Predictions of a model fitted to DFT for materials that may not exist (not calculations)

When Zr-terminated Zr₂SnC (0001) covered by Ir (111) is calculated with ML-r2SCAN+rVV10 (remark: this method failed a lab check), the interface separation energy is 5.80 J/m2. We ran ML-r2SCAN+rVV10 on GaN (112̄0) covered by CuAu (101) (remark: this method failed a lab check) and found that its interface separation energy is 1.59 J/m2. When B-terminated Ta₂B (001) covered by Bi (0001) is calculated with ML-r2SCAN+rVV10 (remark: this method failed a lab check), the interface separation energy is 1.30 J/m2. When BaSO₄ (100) covered by Fe (110) is calculated with ML-r2SCAN+rVV10 (remark: this method failed a lab check), the interface separation energy is 0.68 J/m2. We ran ML-r2SCAN+rVV10 on HfN (110) covered by TiAl (101) (remark: this method failed a lab check) and found that its interface separation energy is 3.53 J/m2. When B-terminated TaB₂ (0001) covered by Re (0001) is calculated with ML-r2SCAN+rVV10 (remark: this method failed a lab check), the interface separation energy is 4.67 J/m2. We ran ML-r2SCAN+rVV10 on RuSi (110) covered by Ag (111) (remark: this method failed a lab check) and found that its interface separation energy is 2.35 J/m2. When TiB (101) covered by TiN (001) is calculated with ML-r2SCAN+rVV10 (remark: this method failed a lab check), the interface separation energy is 2.55 J/m2. When Si₂N₂O (010) covered by NiAl (110) is calculated with ML-r2SCAN+rVV10 (remark: this method failed a lab check), the interface separation energy is 1.91 J/m2. We ran ML-r2SCAN+rVV10 on LaGaO₃ (100) covered by Cu (001) (remark: this method failed a lab check) and found that its interface separation energy is 1.30 J/m2. When Si-terminated V₃Si (111) covered by Ni (111) is calculated with ML-r2SCAN+rVV10 (remark: this method failed a lab check), the interface separation energy is 4.28 J/m2. When CaMoO₄ (112) covered by Au (111) is calculated with ML-r2SCAN+rVV10 (remark: this method failed a lab check), the interface separation energy is 0.49 J/m2.